Machine-learning estimates, not calculations

LuRh2(110)/HfSi(001) | ML-r2SCAN+rVV10 | work of separation: 3.9 J m⁻²